Estimated by a model fitted to DFT

LuIr₂(111) (Fd-3m)/gold(100) (Fm-3m) stack / surrogate r2SCAN+rVV10 / work of separation 3.4 J/m²
Cmcm Pd3Te2(010) on Ibam SiS2(010) / surrogate r2SCAN+rVV10 (remark: this method failed a lab check: work of separation) / work of separation 0.5 J/m²